Surrogate-model predictions

ML-HSE06 gives Si_O + V_O complex, q = 0 in ZrO2 (monoclinic) a hopping barrier for long-range diffusion of 2.65 eV.

surrogate HSE06 predicts that the 1NN complex of the H-on-Si substitution with Sb substituting for Si in 4H-SiC (P63mc) has a binding energy evaluated at mid-gap of 1.2 eV.

ML-estimated HSE06 predicts that one Mn atom in an interstitial position immediately neighbouring an interstitial Be atom in diamond cubic Si (Fd-3m) has a Fermi-level-dependent binding energy at the conduction band's bottom of 0.99 eV.

ML-estimated HSE06 predicts that the O vacancy beside a Lu atom occupying a Zr site in HfZrO4 (Pc) (an ordered alloy) (remark: shallow levels aren't counted) has a (-1/-3) level measured from the valence band maximum of 5.29 eV.

ML-predicted HSE06 predicts that the P_O-H_i pair in quartz (SiO2) (P3221) (remark: shallow levels aren't counted) has a E(+3/+2) − E_VBM of 0.18 eV.

ML-predicted HSE06 gives a nearest-neighbor pair of substitutional yttrium on the gallium sublattice and calcium replacing a gallium atom in wurtzite GaN a binding energy (positive if they attract) (between neutral defects) of -0.01 eV.

ML-HSE06 gives hafnium at a gallium site paired with an extra, interstitial iron atom in β-Ga2O3 (C2/m) (remark: shallow levels aren't counted) a +2/+1 level relative to the VBM of 3.23 eV.

ML-predicted HSE06 predicts that the F_O-P_Al complex in theta-Al2O3 has a neutral complex dissociation energy of 1.85 eV.

ML-estimated r2SCAN predicts that Pd in interstitial configuration in charge state +2 in zinc-blende ZnSe has an energy barrier for diffusion (excluding formation) of 0.64 eV.

ML-estimated HSE06 predicts that the 1NN complex of one W atom in place of a host B atom with Fe at an interstitial site in bulk hexagonal BN (remark: shallow levels aren't counted) has a thermodynamic +1/0 level above the valence band of 3.63 eV.

ML-predicted HSE06 gives the 1NN complex of substitutional C on the O site with a single Cl atom replacing O in hexagonal La2O3 (remark: shallow levels aren't counted) a transition level above valence band (0/-1) of 3.46 eV.

estimated HSE06 predicts that La on Ga's site next to a vacancy of In in CuAu-I ordered InGaAs2 (P-4m2) (an ordered alloy) has a binding energy (attraction positive) for La_Ga(0) + v_In(-1) → La_Ga–v_In(-1) of 0.61 eV.

ML-predicted HSE06 gives the Co_i-F_i complex in monoclinic HfO2 a stabilization energy of the pair in Co_i(0) + F_i(-1) → Co_i–F_i(-1) of 0.32 eV.

ML-HSE06 predicts that Li in place of one Be atom beside Ba at a Be site in bromellite (BeO) (remark: shallow levels aren't counted) has a (-1/-3) level measured from the valence band maximum of 9.16 eV.

ML-estimated r2SCAN gives Al-site Re with an adjacent Al vacancy in the +1 charge state in AlN (wurtzite) a hopping barrier for long-range diffusion of 3.26 eV.

surrogate HSE06 predicts that the Y_Zn-Cr_i complex in wurtzite ZnO has a neutral complex dissociation energy of 0.2 eV.